Learned estimates of DFT results for materials that may not exist

formula & symmetry & case & method & remark & result \\
\hline
PtZn contact on Ge(111) & - & - & ML-r2SCAN with HSE06 band edges & this method failed a lab check & ΦBn 0.66 eV \\
amorphous Ti73Si27 oxide & - & - & ML-DFT (r2SCAN) & a learned potential made the glass & formation energy per atom -2.88 eV atom⁻¹ \\
amorphous Ge60Fe27Hf13 oxide & - & - & ML-r2SCAN with HSE06's shift & a learned potential made the glass; this method failed a lab check & predicted optical gap E_opt from Tauc extrapolation 4.51 eV \\
Si0.65Y0.27Ti0.08O1.86 glass & - & - & ML-hybrid DFT (HSE06) & a learned potential made the glass & predicted bandgap energy with band tails included 4.86 eV \\
Sc3Fe4Sn6Te2 & P3m1 & - & ML-DFT (r2SCAN) & - & bulk modulus B0 66 GPa \\
Fe2P2Se & Pbcn & - & ML-r2SCAN+rVV10 & - & predicted electronic band gap 0.30 eV \\
CdGa2S4 & I-4 & vacant gallium site (Vac_Ga), in the growth that favours it most & ML-r2SCAN+rVV10 with HSE06 band edges & further charges may be stable & midgap formation energy 2.83 eV \\
Mo2ZnHf3 & P1 & neutral vacant molybdenum site (Vac_Mo), Mo-rich & ML-DFT (r2SCAN) & - & formation enthalpy 2.32 eV \\
Si0.73Sc0.16Se0.11 glass & - & - & ML-r2SCAN with HSE06's shift & a learned potential made the glass; this method failed a lab check & predicted optical gap E_opt from Tauc extrapolation 1.61 eV \\
RaAgAuGeS4 & P21212 & - & ML-DFT (r2SCAN) & - & bulk modulus B0 36.0 GPa \\
RuB2 contact on SiGe(001) & - & - & ML-r2SCAN with HSE06 band edges & this method failed a lab check & ΦBn 0.71 eV \\
Zr2Co contact on Ge(110) & - & - & ML-r2SCAN with HSE06 band edges & this method failed a lab check & ΦBn 0.53 eV \\